Values estimated by a neural network for materials that may not exist (not simulated directly)

A single La ↔ S site swap in La3BiS6 in #36 (charge: 0) was studied in ML-r²SCAN, where its site-exchange energy for two neighboring atoms equals 5.6 eV.

the amorphous Si0.7Sr0.3O1.7/Ga2AsP heterojunction was studied in ML-r2SCAN with hybrid band edges (remark: a learned potential made the glass; this method failed a lab check), where its conduction-edge offset (insulator minus the semiconductor) equals 2.5 eV.